At the ML-DFT-r2SCAN level, Zr2TiGa2 (No. 71) shows a predicted bandgap energy of 0.00 eV.

At the ML-r²SCAN+rVV10 level, La3AsSe6 (Cmc21) shows a predicted bandgap energy of 1.56 eV.